Rough figures, taken from calculations and perturbed at random

| formula | space group | case | functional | remark | result |
|---|---|---|---|---|---|
| monoclinic HfO$_{2}$ | No. 14 | complex of In at the Hf position and S at the O position | approximate HSE | a level of In_Hf–S_O may be missing | binding energy of the complex ((In$_\text{Hf}$–S$_\text{O}$)$^{-}$ from In$_\text{Hf}^{-}$ + S$_\text{O}^{0}$, positive = bound) 0.65 eV |
| 4H-SiC | - | migration of the Cu interstitial, charge state +1 | approximate r²SCAN | - | migration barrier for 3D diffusion 2 eV |
| GaN | - | complex of Al at the Ga position and a native Ga interstitial | approximate HSE | Al_Ga–Ga_i(+3) has rearranged away from the named sites; the host may rearrange around Al_Ga–Ga_i(+1) | (3+/+) transition level above the valence band 2.32 eV |